## Ti3CrC (P3m1), neutral Cr vacancy, Cr-rich
ML-r2SCAN meta-GGA results
formation energy: 1.17 eV